BiCaInSe4 (#82) by ML-r2SCAN meta-GGA => heat of formation -0.93 eV per atom
FH4Na4Rh (#87) by ML-r2SCAN meta-GGA => average electron effective mass 0.60 m0